Values estimated by a neural network for real and hypothetical materials

| Compound | Symmetry | System | Theory | Result |
|---|---|---|---|---|
| Sn$_5$Tl$_4$Se | I4/mmm | - | ML-r²SCAN+rVV10 | sunlight absorbed by an opaque piece 25 % |
| TiSnSe$_4$ | Pmn2$_1$ | - | ML-r²SCAN+rVV10 | reflectance (633 nm) 35 % |
| C4H6N3NaO6 | P21/c | - | ML-r²SCAN+rVV10 | bulk over shear modulus 2.3 |
| Ca$_2$Co(BO$_3$)$_2$ | C2/m | at 300 kelvin | ML-r²SCAN+U | lattice thermal conductivity in 100 nm grains 3.3 W/(m K) |